ML-r2SCAN meta-GGA gives the titanium molybdenum carbide Ti2Mo2C3 [No. 12] a transverse wave speed c_T of 4.64 km/s.
ML-r2SCAN+rVV10 predicts that Cs2MoO4 [Pnma] has a hole effective mass along the c axis of 14.1 mₑ.